| Compound | Functional | Remark | Young's modulus E [GPa] |
|---|---|---|---|
| tungsten-antimony-tellurium glass (8 at.% W, 39 at.% Sb and 53 at.% Te) | ML-r2SCAN+rVV10 | a learned potential made the glass | 23.0 |